Compound  Method  Remark  φ_Bn [eV]
monolayer α-In2Se3 (tetrahedral indium down)/cadmium (10-10)  ML-r2SCAN+rVV10 with HSE06 band edges  this method failed a lab check  0.15
monolayer ZrS3 on Ag(100)  ML-r2SCAN+rVV10 with HSE06 band edges  this method failed a lab check  0.09
monolayer arsenene/thallium (10-10)  ML-r2SCAN+rVV10 with HSE06 band edges  this method failed a lab check  0.52
monolayer zirconium diselenide/titanium nitride (100)  ML-r2SCAN+rVV10 with HSE06 band edges  this method failed a lab check  0.18
monolayer ZrNCl on Pd(100)  ML-r2SCAN+rVV10 with HSE06 band edges  this method failed a lab check  0.20
monolayer molybdenum disulfide/vanadium disulfide  ML-r2SCAN+rVV10 with HSE06 band edges  this method failed a lab check  1.34
monolayer platinum diselenide/zirconium (10-10)  ML-r2SCAN+rVV10 with HSE06 band edges  this method failed a lab check  1.66
monolayer MoSi2N4/tungsten disilicide (110)  ML-r2SCAN+rVV10 with HSE06 band edges  this method failed a lab check  0.38
monolayer WSSe (Se side down) on Tl(0001)  ML-r2SCAN+rVV10 with HSE06 band edges  this method failed a lab check  0.53
monolayer BiOCl on VN(100)  ML-r2SCAN+rVV10 with HSE06 band edges  this method failed a lab check  -0.39
monolayer MoSi2N4/cobalt (0001)  ML-r2SCAN+rVV10 with HSE06 band edges  this method failed a lab check  0.40
monolayer tin diselenide/copper (100)  ML-r2SCAN+rVV10 with HSE06 band edges  this method failed a lab check  0.14
monolayer bismuth oxybromide/tin (100)  ML-r2SCAN+rVV10 with HSE06 band edges  this method failed a lab check  -0.33
monolayer platinum ditelluride/osmium (10-10)  ML-r2SCAN+rVV10 with HSE06 band edges  this method failed a lab check  1.11
monolayer indium monoselenide/indium (101)  ML-r2SCAN+rVV10 with HSE06 band edges  this method failed a lab check  0.11
monolayer SnS2 on Fe(110)  ML-r2SCAN+rVV10 with HSE06 band edges  this method failed a lab check  0.78
monolayer bismuth oxyiodide/palladium (111)  ML-r2SCAN+rVV10 with HSE06 band edges  this method failed a lab check  -0.24
monolayer WSSe (S side down)/palladium (110)  ML-r2SCAN+rVV10 with HSE06 band edges  this method failed a lab check  0.89
monolayer indium monoselenide/hafnium ditelluride  ML-r2SCAN+rVV10 with HSE06 band edges  this method failed a lab check  0.81
monolayer palladium diselenide/iron (110)  ML-r2SCAN+rVV10 with HSE06 band edges  this method failed a lab check  1.09
monolayer molybdenum diselenide/hafnium nitride (100)  ML-r2SCAN+rVV10 with HSE06 band edges  this method failed a lab check  0.45
monolayer WSSe (S side down)/rhodium (111)  ML-r2SCAN+rVV10 with HSE06 band edges  this method failed a lab check  0.80
monolayer PdSe2 on Cu(100)  ML-r2SCAN+rVV10 with HSE06 band edges  this method failed a lab check  0.89
monolayer germanium monosulfide/CuZn (110)  ML-r2SCAN+rVV10 with HSE06 band edges  this method failed a lab check  1.07